CaZrO3/La0.5Bi0.5GaO3 on CaZrO3(001) by an ML model of a dielectric-dependent hybrid with spin–orbit coupling (remark: this method failed a lab check) -> VBO (CaZrO3 − La0.5Bi0.5GaO3) -1.07 eV
RaCdZn2Te4 (space group I-42m), cadmium monovacancy (V_Cd) by ML-HSE (remark: further charges may be stable) -> (0/−) defect level above the top of the valence band 0.34 eV
Zr5Pb3 on an AlGaN2 (0001) substrate by ML-r²SCAN -> interface energy 0.65 J/m2
MoSi62Sb (space group R3m) by ML-r²SCAN -> shear modulus μ 62 GPa
Na (110)/Si-terminated Mo3Si (110) (A15 type) by ML-r²SCAN+rVV10 (remark: this method failed a lab check) -> work of separation 1.31 J/m2
Zr3CuC (space group Cmcm) by ML-r²SCAN -> shear modulus μ 67 GPa
amorphous As22Se75S3 by ML-r²SCAN+rVV10 (remark: a learned potential made the glass) -> mass density ρm 4.25 g/cm³
LaY3N4 (space group Pmn2_1), neutral nitrogen monovacancy (V_N), N-rich by ML-r²SCAN -> formation energy 3.42 eV
Rh (001)/B-terminated NbB2 (0001) (aluminium diboride type) by ML-r²SCAN+rVV10 (remark: this method failed a lab check) -> work of separation 5.22 J/m2
hydrogen in hexagonal close-packed cobalt at 600 K by ML-r²SCAN -> grain boundary segregation free energy -0.17 eV
SeCu (space group Pm-3m), (111) surface by ML-r²SCAN -> E_surf 0.31 J/m2
MnAs on a ZnSe (001) substrate by ML-r²SCAN -> interface energy 1.72 J/m2
amorphous Al63P37 oxide by ML-r²SCAN with HSE06's shift (remark: a learned potential made the glass; this method failed a lab check) -> estimated Eg (Tauc) 6.69 eV
LaHf2F11 (space group Ibam) by ML-HSE -> estimated band gap Eg 9.06 eV
(011) RhPt7Cu4 surface (space group C2) by ML-r²SCAN -> work function 5.27 eV
amorphous Sb26As12Si40Te22 by ML-r²SCAN+D3 (remark: a learned potential made the glass) -> ΔEf 0.03 eV atom⁻¹
In (101)/Ti2N (110) (anti-rutile type) by ML-r²SCAN+rVV10 (remark: this method failed a lab check) -> work of separation 2.59 J/m2
Si0.76Al0.14Ca0.1O1.032N0.532 glass by ML-r²SCAN (remark: a learned potential made the glass) -> static dielectric constant ε0 6.97
84Al2O3·16Ta2O5 glass by ML-HSE (remark: a learned potential made the glass) -> estimated bandgap with tail states 5.14 eV
BaAu2SnS4 (space group C222_1), substitutional cesium impurity at the barium site (Cs_Ba) by ML-HSE (remark: further charges may be stable) -> (0/−) defect level above the top of the valence band 0.00 eV
Mo3S3Br (space group R-3) by ML-HSE -> estimated band gap Eg 0.00 eV
amorphous Zr45Si41La14 oxide by ML-r²SCAN (remark: a learned potential made the glass) -> static dielectric constant ε0 13.9
LaPtAl (space group Pnma), neutral platinum monovacancy (V_Pt), Pt-rich by ML-r²SCAN -> formation energy 3.28 eV
(100) Mn3O2S surface (space group C2/c) by ML-r²SCAN -> E_vac − E_VBM 4.49 eV
AgBiOI2 (space group R3m) by ML-r²SCAN+rVV10 -> effective mass of a hole (m*h) 1.01 m0
Li2CdSiTe4 (space group I-42m), neutral lithium monovacancy (V_Li), Li-rich by ML-r²SCAN -> formation energy 2.42 eV
Ge16Te71Se13 glass by ML-r²SCAN+rVV10 (remark: a learned potential made the glass) -> E 18.3 GPa
Na2SnS3 (space group Pban) by ML-r²SCAN and r²SCAN+rVV10 -> static dielectric constant 8.6
Ge/Ca0.8Si0.2O1.2 interface by ML-r²SCAN with hybrid band edges (remark: a learned potential made the glass; this method failed a lab check) -> CBO (Ca0.8Si0.2O1.2 − Ge) 2.62 eV
La4Al6Ga6Si4Au3 (space group Cmmm), (010) surface by ML-r²SCAN -> work function 4.32 eV
GdCoO3 (space group Pc) by ML-r²SCAN+U -> shear modulus μ 93 GPa
single-layer Bi2Te3 contacted by Ag (110) by ML-r²SCAN+rVV10 -> rigid work of separation 0.84 J/m2